Estimated by a model fitted to DFT

crystal; case; theory; migration barrier [eV]
Ge; Br_Ge–V_Ge complex in charge state +1, diamond-cubic; ML-predicted r2SCAN; 1.53